To the reader: each result here is what a machine-learned model estimates the named functional would give, not a calculation or measurement. Some random noise has been added.

For a layer of Co(0001) on a substrate of ZrO2(001) (baddeleyite structure) with Cl at a dose of 3.7e14 cm^-2 sandwiched between them (remark: not checked against measurements), the ML-r2SCAN meta-GGA interfacial work of separation is 0.3 J m-2.
Method: ML-r2SCAN meta-GGA; property: work of separation; structure: Au(111) in contact with Ti-terminated Ti2SC(0001) (211 MAX structure) across an interface containing H at 1/3 monolayer coverage (remark: not checked against measurements); value: 2.2 J m-2.
Note on the carbon-chlorine pair (CGe–ClO) in rutile germanium oxide (P42/mnm): binding energy of the complex for neutral pair from neutral constituents (> 0 is attractive) with ML-HSE06 hybrid DFT is 2.56 eV.
With the ML-HSE06 hybrid DFT functional, the E_bind (neutral pair from neutral constituents, energy released on pairing) for Re on Sr's site next to interstitial Cu in tetragonal SrTiO3 (I4/mcm) works out to 2.36 eV.
The value we adopt for the ML-r²SCAN+rVV10 relaxed work of adhesion of Re(0001) on VB(111) (CrB structure) with F impurities at 1.0e15 cm⁻² between them (remark: this method has passed no lab check, and failed one on pairs that react) is 0.9 J m-2.
The ML-r2SCAN meta-GGA data give the segregation energy per dopant atom for interstitial Zr at the boundary between Si(001) and a film of YGa6 (relaxed from COD 1523759) (remark: an idealized interface) as -1.81 eV.
